Estimates, from a fitted model

In Nb₀.₈Rh₀.₂, ML-estimated hardness is 8 GPa.